Estimated by a model fitted to DFT

I4/mcm Mo5Si3(100) on Fm-3m ZrN(100); ML-predicted r2SCAN+rVV10; work of separation W_sep 2.92 J/m²
cubic ScPt3(110)/trigonal Zr5Te6(10-11) interface; ML-predicted r2SCAN+rVV10; work of separation W_sep 2.61 J/m²
orthorhombic Y3Ge5(001)/body-centered tetragonal In(110) interface; ML-predicted r2SCAN+rVV10; work of separation W_sep 1.17 J/m²
rhombohedral RbHoSe2(10-14)/rhombohedral RbLuO2(10-14) interface; ML-predicted r2SCAN+rVV10; work of separation W_sep 0.68 J/m²
hexagonal LaCu2(0001)/rhombohedral SrSn2As2(0001) interface; ML-predicted r2SCAN+rVV10; work of separation W_sep 1.59 J/m²
cubic V3Si(100)/tetragonal HfH2(101) interface; ML-predicted r2SCAN+rVV10; work of separation W_sep 3.14 J/m²
Pu2C3-type Y2C3(100)/tetragonal InGaP2(001) [zincblende (100)] interface; ML-predicted r2SCAN+rVV10 (remark: this method failed a lab check: work of separation); work of separation W_sep 2.23 J/m²
Pnma BaCO3(001) on P42/nmc ZrO2(101); ML-predicted r2SCAN+rVV10; work of separation W_sep 0.52 J/m²
tetragonal MoSi2(101)/rhombohedral BaSnF6(11-20) interface; ML-predicted r2SCAN+rVV10 (remark: this method failed a lab check: work of separation); work of separation W_sep 0.5 J/m²
CsCl-type PrHg(111)/orthorhombic Ag2SiO3(001) interface; ML-predicted r2SCAN+rVV10 (remark: this method failed a lab check: work of separation); work of separation W_sep 2.84 J/m²
tetragonal CuInS2(110)/cubic ScF3(110) interface; ML-predicted r2SCAN+rVV10; work of separation W_sep 0.94 J/m²
Ibam Ti6Ge5(010) on Pm-3m Na3OCl(110); ML-predicted r2SCAN+rVV10 (remark: this method failed a lab check: work of separation); work of separation W_sep 1.8 J/m²
rhombohedral AgScO2(01-12)/rhombohedral NaHoS2(10-11) interface; ML-predicted r2SCAN+rVV10; work of separation W_sep 0.98 J/m²
hexagonal Tb(0001)/cubic YZn(110) interface; ML-predicted r2SCAN+rVV10; work of separation W_sep 2.28 J/m²
cubic Cu3Au(111)/A15 Cr3Si(111) interface; ML-predicted r2SCAN+rVV10; work of separation W_sep 3.49 J/m²
tetragonal Nb5Te4(110)/trigonal BaMg2As2(10-11) interface; ML-predicted r2SCAN+rVV10 (remark: this method failed a lab check: work of separation); work of separation W_sep 0.53 J/m²
tetragonal Nb3Si(100)/cubic YB12(100) interface; ML-predicted r2SCAN+rVV10; work of separation W_sep 4.48 J/m²
Fm-3m YH2(110) on I41/a BaWO4(101); ML-predicted r2SCAN+rVV10 (remark: this method failed a lab check: work of separation); work of separation W_sep 1.12 J/m²
hexagonal LiPd(0001)/orthorhombic SrCaGe(001) interface; ML-predicted r2SCAN+rVV10 (remark: this method failed a lab check: work of separation); work of separation W_sep 1.95 J/m²
hexagonal YB2(10-10)/NaTl-type LiGa(111) interface; ML-predicted r2SCAN+rVV10; work of separation W_sep 2.97 J/m²
A15 Nb3Au(100)/rhombohedral KPrO2(10-14) interface; ML-predicted r2SCAN+rVV10 (remark: this method failed a lab check: work of separation); work of separation W_sep 1.35 J/m²
tetragonal NbP(103)/rhombohedral Bi2Te2S(0001) interface; ML-predicted r2SCAN+rVV10 (remark: this method failed a lab check: work of separation); work of separation W_sep 0.52 J/m²
tetragonal Ta2Ni(110)/hexagonal CaAgAs(10-10) interface; ML-predicted r2SCAN+rVV10 (remark: this method failed a lab check: work of separation); work of separation W_sep 3.09 J/m²
monoclinic NdSe2(100)/half-Heusler VFeSb(100) interface; ML-predicted r2SCAN+rVV10; work of separation W_sep 1.88 J/m²